Estimates, from a fitted model

Columns: ML-estimated bulk modulus B [GPa]; ML-estimated heat of formation [eV/atom]; ML-estimated hardness [HV]; ML-estimated characteristic Debye temperature [K]
GaTaTe4: 28.5 -0.43 211 167
HgSe0.8S0.2: 55 -0.22 42.8 146
Na8ScRePt3O12: 81 -1.76 433 351
Rb3VCO8: 26.7 -1.75 171 232
La2SrGa2O7: 143 -3.10 859 471
Zn6InP5O20: 80 -2.30 606 441
Zn0.9Cd0.1S (P63mc): 75 -1.02 213 325
Co0.11Ge0.89: 84 -0.02 440 326
MnTaSe3: 52 -0.90 269 193
CaMn1.2Zn0.8Bi2: 40.3 -0.40 196 178
Hf2PtSe: 158 -1.14 525 233
AlBMo0.2Be0.8: 153 -0.19 1203 809
In0.5Zr0.5F3.5: 45.6 -3.43 336 360
Ca0.97Ti0.52Si0.9Ge0.6O5: 122 -3.01 761 554
GdRhS: 114 -1.43 424 260
Fe8Se: 130 -0.06 487 372
La1.88Pr0.12InPd2: 66 -0.82 399 200
NaV(GeC3)2: 74 0.15 897 421
W0.7Mo0.3C: 389 -0.23 2555 688
SrMgSc2O8: 128 -2.74 730 544
LuHAu2: 118 -0.59 319 193
Pt5Mg: 217 -0.33 313 269
HfGd: 59 -0.10 132 200
SnHgF4: 30.4 -2.17 160 187